Estimated by a model fitted to DFT

compound, symmetry, case, theory, remark, result
4H-carborundum, -, scandium replacing carbon paired with manganese in an interstitial position (Sc_C–Mn_i), ML-estimated HSE06 hybrid DFT, shallow levels aren't counted, (-/0) defect level above the top of the valence band 2.8 eV
corundum aluminum(III) oxide, "R-3c, rhombohedral", "interstitial iron (Fe_i) diffusion, q = 0", ML-estimated HSE06 hybrid DFT, -, migration barrier 2.13 eV
wurtzite ZnO, P63mc, Li on Zn's site next to interstitial Cr, surrogate HSE06 hybrid DFT, -, binding energy E_b (positive if bound) for (Li_Zn-Cr_i)^× formed from Li_Zn′ + Cr_i^• 1.08 eV
gallium mononitride (GaN), -, sodium replacing gallium paired with interstitial nitrogen (Na_Ga–N_i), ML-estimated HSE06 hybrid DFT, shallow levels aren't counted, (-/0) defect level above the top of the valence band 1.48 eV
α-quartz germanium(IV) oxide, -, lithium in an interstitial position paired with manganese in an interstitial position (Li_i–Mn_i), estimated HSE06 hybrid DFT, -, binding energy E_b (positive if bound) for neutral pair from neutral constituents 2.01 eV
elemental silicon (Si), -, fluorine in an interstitial position paired with nitrogen in an interstitial position (F_i–N_i), ML-predicted HSE06 hybrid DFT, -, binding energy E_b (positive if bound) for (F_i-N_i)^× formed from F_i^• + N_i′ 2.15 eV
cubic boron monoarsenide, "F-43m, cubic", hafnium replacing boron paired with cobalt in an interstitial position (Hf_B–Co_i), ML-estimated HSE06 hybrid DFT, -, binding energy E_b (positive if bound) for Fermi level in the middle of the gap -0.28 eV
Si2N2O, Cmc21, Te on O's site next to Y on Si's site, estimated HSE06 hybrid DFT, -, binding energy E_b (positive if bound) for (Te_O-Y_Si)′′ formed from Te_O′ + Y_Si′ 0.18 eV
bixbyite yttrium sesquioxide, -, arsenic replacing oxygen paired with beryllium in an interstitial position (As_O–Be_i), surrogate HSE06 hybrid DFT, -, binding energy E_b (positive if bound) for (As_O-Be_i)^••••••• formed from As_O^••••• + Be_i^•• -1.99 eV
AlAs, F-43m, "Ni migration by the interstitial mechanism, zinc-blende, charge +1", ML-r2SCAN meta-GGA, -, migration barrier 0.33 eV
ordered Hf0.5Zr0.5O2, "Pc, monoclinic", "boron replacing zirconium paired with a missing hafnium atom (B_Zr–v_Hf), long-range-ordered alloy", ML-HSE06 hybrid DFT, -, binding energy E_b (positive if bound) for (B_Zr-v_Hf)′′ formed from B_Zr′ + v_Hf′ 0.78 eV
monoclinic zirconium(IV) oxide, "P2_1/c, monoclinic", "interstitial germanium (Ge_i) diffusion, q = +2", ML-r2SCAN meta-GGA, -, migration barrier 2.91 eV
aluminium nitride (AlN), -, iron replacing aluminum paired with tantalum replacing aluminum (Fe_Al–Ta_Al), ML-estimated HSE06 hybrid DFT, shallow levels aren't counted, (0/+) defect level below the bottom of the conduction band 1.64 eV
diamond-cubic Ge, Fd-3m, P on Ge's site next to interstitial Cu, estimated HSE06 hybrid DFT, -, binding energy E_b (positive if bound) for (P_Ge-Cu_i)^•• formed from P_Ge^• + Cu_i^• -0.31 eV
monoclinic hafnium(IV) oxide, "P2_1/c, monoclinic", copper in an interstitial position paired with hydrogen in an interstitial position (Cu_i–H_i), ML-estimated HSE06 hybrid DFT, -, binding energy E_b (positive if bound) for (Cu_i-H_i)^•• formed from Cu_i^• + H_i^• 0.02 eV
bixbyite In2O3, Ia-3, Be on In's site next to Ga on In's site, ML-predicted HSE06 hybrid DFT, shallow levels aren't counted, (0/+) defect level above the top of the valence band 0.96 eV
wurtzite BeO, P63mc, Ga on Be's site next to interstitial Be, estimated HSE06 hybrid DFT, -, binding energy E_b (positive if bound) for (Ga_Be-Be_i)^••• formed from Ga_Be^• + Be_i^•• -1.65 eV
beta-trisilicon tetranitride, "P6_3/m, hexagonal", titanium replacing silicon paired with iron in an interstitial position (Ti_Si–Fe_i), ML-HSE06 hybrid DFT, -, binding energy E_b (positive if bound) for neutral pair from neutral constituents 0.97 eV
CuAu-type In0.5Ga0.5As, -, "missing arsenic atom paired with a missing gallium atom (v_As–v_Ga), long-range-ordered alloy", ML-estimated HSE06 hybrid DFT, shallow levels aren't counted, (2-/0) defect level above the top of the valence band 0.42 eV
gallium monoarsenide (GaAs), -, iron replacing gallium paired with tin replacing gallium (Fe_Ga–Sn_Ga), estimated HSE06 hybrid DFT, -, binding energy E_b (positive if bound) for (Fe_Ga-Sn_Ga)^• formed from Fe_Ga^× + Sn_Ga^• 0.05 eV
ordered crystalline indium gallium zinc oxide, "P2/m, monoclinic", "interstitial tungsten (W_i) diffusion, q = +2", ML-estimated r2SCAN meta-GGA, -, migration barrier 1.18 eV
ZnS, F-43m, "Ga migration by the interstitial mechanism, zinc-blende, charge +1", surrogate HSE06 hybrid DFT, -, migration barrier 1 eV
zinc telluride (ZnTe), -, arsenic replacing tellurium paired with lithium replacing zinc (As_Te–Li_Zn), ML-predicted HSE06 hybrid DFT, shallow levels aren't counted, (2-/-) defect level below the bottom of the conduction band 1.54 eV
h-BN, P63/mmc, Sn on B's site next to interstitial B, ML-HSE06 hybrid DFT, -, binding energy E_b (positive if bound) for (Sn_B-B_i)^•• formed from Sn_B^• + B_i^• -0.35 eV